* AgCrHfS4 (I212121), at 300 K: ML-r2SCAN phonon thermal conductivity of the isotopically pure crystal 2.05 W/m-K
* TiFe2Sb2 (P21/m): ML-r2SCAN E_f -0.12 eV atom⁻¹
* HfPt3 on ZnO(10-10): ML-r2SCAN with HSE06 band edges (remark: this method failed a lab check) Schottky barrier height for electrons -0.09 eV
* Rh(111) in contact with LaAlO3(10−10) (rhombohedral perovskite structure): ML-r2SCAN+rVV10 (remark: this method failed a lab check) work of separation W_sep 1.25 J/m2
* RbAgSe4 (P212121), F on Se's site, in the growth that favours it most: ML-r2SCAN+rVV10 with HSE06 band edges (remark: further charges may be stable) defect formation energy with EF halfway between the VBM and CBM 1.39 eV
* Ti3Cd3CuSe6S4 (P63/mmc): ML-r2SCAN predicted bandgap 0.00 eV
* Cu2Ga2Te3Se (C2): ML-r2SCAN εs 13.2
* Ca3Mg2Sc (Cmmm): ML-r2SCAN G 15.1 GPa
* Ge3Os2RuO12 (Cc): ML-HSE06 predicted bandgap 1.41 eV
* interface between Ta5Si3 and AlP(001): ML-r2SCAN with HSE06 band edges (remark: this method failed a lab check) Schottky barrier height for electrons 0.63 eV
* RbAl2Se3 (P-3m1), Cl dopant on a Se site (Cl_Se): ML-DD-RSH-CAM (remark: further charges may be stable) ε(+1/0) − Ev 2.57 eV
* ErInO3 (R-3), (21-34) surface: ML-r2SCAN (remark: 4f levels left out) ionisation energy 5.28 eV
* amorphous Ti0.8Ga0.2O1.9 on GaN: ML-r2SCAN with hybrid band edges (remark: a learned potential made the glass; this method failed a lab check) conduction-edge offset (insulator relative to the semiconductor) 0.80 eV
* single-layer SnS2 supported on PdTe2: ML-r2SCAN+rVV10 unrelaxed work of separation W_sep 0.24 J/m2
* V6OsC4 (Cmcm): ML-r2SCAN+rVV10 K0 293 GPa
* Zr3Sn7O20 (Cmmm), Mg on Sn's site: ML-HSE06 (remark: further charges may be stable) ε(0/-1) − Ev 0.67 eV
* W(110) in contact with Al2SiO5(101) (andalusite structure): ML-r2SCAN+rVV10 with HSE06 band edges Schottky barrier height for electrons 2.69 eV
* Ba3RuO6 (P2_1/c), Ba–Ru antisite pair, charge: 0: ML-r2SCAN+rVV10 ΔE for site exchange of a nearby atom pair 3.82 eV
* NiRh2Zn3(111) surface (P4/mmm): ML-r2SCAN+rVV10 vacuum work function 4.65 eV
* Ba2Y2O5 (Pbam): ML-r2SCAN εs 18.4
* Zr2Cu2As3 (R-3m): ML-HSEsol predicted bandgap 0.00 eV
* interface between PdGa and BP(110): ML-r2SCAN with HSE06 band edges (remark: this method failed a lab check) Schottky barrier height for electrons 1.41 eV
* Sb4H12N2O6Nb2 (P2_1/c): ML-r2SCAN+U+rVV10 predicted bandgap 2.15 eV
* C12H9EuN2O8 (Cc): ML-r2SCAN effective mass of holes 11.1 m₀